Estimates for ideal, clean interfaces

* Zr2Se(100) covered by YbIn(110): ML-r2SCAN+rVV10 work of separation per unit area 1.8 J m-2